Surrogate-model predictions

K2PtS2 (001) on InSe (0001) [P-6m2] | ML-estimated r2SCAN+rVV10 | work per unit area to separate the interface into two free surfaces: 0.31 J/m²
P21/m Nb2Se3(10-1) on P63mc CdSe(11-20) | ML-estimated r2SCAN+rVV10 (remark: this method failed a lab check: work of separation) | work per unit area to separate the interface into two free surfaces: 0.35 J/m²
PdGe (111) on TaB (010) | ML-estimated r2SCAN+rVV10 | work per unit area to separate the interface into two free surfaces: 3.84 J/m²
HfMo2 (111) on MgPSe3 (0001) | ML-estimated r2SCAN+rVV10 (remark: this method failed a lab check: work of separation) | work per unit area to separate the interface into two free surfaces: 3.06 J/m²
InSb (100) on FeF2 (110) | ML-estimated r2SCAN+rVV10 | work per unit area to separate the interface into two free surfaces: 0.61 J/m²
I4/mcm Nb5Ge3(110) on R-3m Pt2Te3(0001) | ML-estimated r2SCAN+rVV10 | work per unit area to separate the interface into two free surfaces: 1.86 J/m²
Ag (111)/TiAl-terminated Ti3AlC (001) | ML-estimated r2SCAN+rVV10 (remark: this method has passed no lab check, and failed one on pairs that react) | reversible work per unit area to separate the interface into two free surfaces: 2.37 J/m²
cubic GaN (110) on Mg2Si (110) | ML-estimated r2SCAN+rVV10 | work per unit area to separate the interface into two free surfaces: 2.25 J/m²
P42/mnm Ti2N(210) on Fm-3m Ir(111) | ML-estimated r2SCAN+rVV10 | work per unit area to separate the interface into two free surfaces: 5.24 J/m²
Rh (110) on Y4C5 (110) | ML-estimated r2SCAN+rVV10 | work per unit area to separate the interface into two free surfaces: 3.6 J/m²
Pnma Ni2Ge(101) on Fm-3m Pd(100) | ML-estimated r2SCAN+rVV10 | work per unit area to separate the interface into two free surfaces: 3.65 J/m²
Y3Ge5 (010) on Nb2GaC (0001) | ML-estimated r2SCAN+rVV10 | work per unit area to separate the interface into two free surfaces: 3.24 J/m²
Mo (111) on Nb2B3 (111) | ML-estimated r2SCAN+rVV10 | work per unit area to separate the interface into two free surfaces: 4.01 J/m²
WP2 (021) on Hf (0001) | ML-estimated r2SCAN+rVV10 | work per unit area to separate the interface into two free surfaces: 4.32 J/m²
Ni3C (10-14) on Mn2Au (103) | ML-estimated r2SCAN+rVV10 | work per unit area to separate the interface into two free surfaces: 3.38 J/m²
Pd (001)/B-terminated ScB2 (0001) | ML-estimated r2SCAN+rVV10 (remark: this method has passed no lab check, and failed one on pairs that react) | reversible work per unit area to separate the interface into two free surfaces: 4.89 J/m²